# Values estimated by a neural network for known or invented materials (not calculations)

With ML-r²SCAN+rVV10, we obtain for Rb3AgSe2 [P21] an estimated bandgap of 2.10 eV. With ML-r²SCAN+rVV10, we obtain for amorphous Nb38S18In15Se29 (remark: a learned potential made the glass) an elastic modulus (E) of 60 GPa.